Estimated by a model fitted to DFT

{"formula": "sinoite (Si2N2O)", "case": "boron–lanthanum defect pair (B_Si–La_Si)", "xc": "ML-HSE06", "binding energy (positive if they attract) (between neutral defects) [eV]": 1.63}
{"formula": "4H-SiC", "case": "defect pair of beryllium replacing silicon and vanadium replacing silicon", "xc": "ML-HSE06", "binding energy (positive if they attract) (Be_Si(-1) + vanadium_Si(+1) → Be_Si–vanadium_Si(0)) [eV]": 0.72}
{"formula": "cubic InP", "sg": "F-43m, cubic", "case": "chlorine–vacancy defect pair (Cl_P–Vac_In)", "xc": "estimated HSE06", "remark": "shallow levels aren't counted", "transition level above valence band (+1/0) [eV]": 0.23}
{"formula": "ZB GaAs", "case": "barium–silicon defect pair (Ba_Ga–Si_Ga)", "xc": "estimated HSE06", "remark": "shallow levels aren't counted", "transition level above valence band (+2/+1) [eV]": 0.01}
{"formula": "tetragonal TiSrO3", "sg": "I4/mcm, tetragonal", "case": "beryllium–tantalum defect pair (Be_Sr–Ta_Sr)", "xc": "surrogate HSE06", "remark": "shallow levels aren't counted", "transition level above valence band (+3/+2) [eV]": 2.92}
{"formula": "wurtzite BeO", "case": "nitrogen–phosphorus defect pair (N_O–P_O)", "xc": "ML-estimated HSE06", "binding energy (positive if they attract) (between neutral defects) [eV]": 2.05}
{"formula": "zircon-type ZrSiO4", "case": "magnesium–molybdenum defect pair (Mg_Si–Mo_Zr)", "xc": "surrogate HSE06", "binding energy (positive if they attract) (Fermi level at the valence band's top) [eV]": -0.23}
{"formula": "diamond-cubic Ge", "case": "chlorine–cobalt defect pair (Cl_i–Co_i)", "xc": "ML-HSE06", "remark": "shallow levels aren't counted", "transition level above valence band (+2/+1) [eV]": 0.35}
{"formula": "β-Ga2O3", "case": "carbon–carbon defect pair (C_Ga–C_Ga)", "xc": "ML-estimated HSE06", "remark": "shallow levels aren't counted", "transition level above valence band (0/-1) [eV]": 3.84}
{"formula": "TaN", "sg": "P-6m2", "case": "Mo migration by the vacancy mechanism, WC-type, on N's site, paired with a vacancy of N", "xc": "ML-predicted r2SCAN", "migration barrier [eV]": 4.93}
{"formula": "cubic diamond (C)", "case": "germanium–vacancy defect pair (Ge_C–Vac_C)", "xc": "surrogate HSE06", "remark": "shallow levels aren't counted", "transition level below conduction band (-1/-2) [eV]": 2.26}
{"formula": "zircon-type HfSiO4", "case": "titanium–tungsten defect pair (Ti_Hf–W_Hf)", "xc": "ML-estimated HSE06", "binding energy (positive if they attract) (Ti_Hf(-1) + W_Hf(-1) → Ti_Hf–W_Hf(-2)) [eV]": -0.07}
{"formula": "Si", "sg": "Fd-3m", "case": "Pt migration by the vacancy mechanism, diamond-cubic, on Si's site, paired with a vacancy of Si, charge +2", "xc": "ML-predicted HSE06", "migration barrier [eV]": 1.62}
{"formula": "wurtzite ZnO", "sg": "P6_3mc, hexagonal", "case": "lithium–potassium defect pair (Li_Zn–K_i)", "xc": "ML-estimated HSE06", "binding energy (positive if they attract) (Li_Zn(-1) + K_i(+1) → Li_Zn–K_i(0)) [eV]": 0.85}
{"formula": "β-Si3N4", "case": "lithium–oxygen defect pair (Li_Si–O_i)", "xc": "ML-estimated HSE06", "binding energy (positive if they attract) (Fermi level at the conduction band's bottom) [eV]": -1.85}
{"formula": "bixbyite Sc2O3", "case": "bromine diffusing interstitially, singly negative", "xc": "ML-predicted r2SCAN", "migration barrier [eV]": 1.66}
{"formula": "cubic Y2O3", "sg": "Ia-3", "case": "Hf on Y's site next to interstitial vanadium (V, which isn't a vacancy)", "xc": "ML-HSE06", "binding energy (positive if they attract) (Hf_Y(0) + vanadium_i(0) → Hf_Y–vanadium_i(0)) [eV]": 0.66}
{"formula": "2H-WS2", "sg": "P63/mmc", "case": "Hf on W's site next to interstitial O", "xc": "ML-estimated HSE06", "binding energy (positive if they attract) (between neutral defects) [eV]": 0.73}
{"formula": "monoclinic HfO2", "sg": "P21/c", "case": "C on O's site next to Li on Hf's site", "xc": "estimated HSE06", "remark": "shallow levels aren't counted", "transition level above valence band (-3/-5) [eV]": 4.2}
{"formula": "α-quartz SiO2", "case": "zinc–iron defect pair (Zn_Si–Fe_i)", "xc": "ML-HSE06", "binding energy (positive if they attract) (between neutral defects) [eV]": 5.76}
{"formula": "InGaZnO4", "sg": "P2/m", "case": "Be on Zn's site next to Sr on Zn's site, an ordered alloy", "xc": "surrogate HSE06", "binding energy (positive if they attract) (Fermi level at mid-gap) [eV]": 0.32}
{"formula": "bixbyite In2O3", "sg": "Ia-3", "case": "Li on In's site next to Mo on In's site", "xc": "ML-estimated HSE06", "binding energy (positive if they attract) (Li_In(-1) + Mo_In(+3) → Li_In–Mo_In(+2)) [eV]": 1.7}
{"formula": "zinc-blende SiGe", "case": "gallium–selenium defect pair (Ga_Si–Se_Si), alloy in an ordered configuration", "xc": "ML-HSE06", "binding energy (positive if they attract) (Ga_Si(-1) + Se_Si(0) → Ga_Si–Se_Si(-1)) [eV]": 0.11}
{"formula": "hexagonal GaN", "case": "tantalum–yttrium defect pair (Ta_Ga–Y_Ga)", "xc": "surrogate HSE06", "remark": "shallow levels aren't counted", "transition level above valence band (+2/+1) [eV]": 2.48}